Machine-learning estimates, not calculations

beta-Si3N4 (space group P63/m), Ga on Si's site next to interstitial O by ML-predicted HSE06 => binding energy of the complex (> 0 is attractive) for Ga_Si′ + O_i^× ⇌ (Ga_Si-O_i)′ 0.06 eV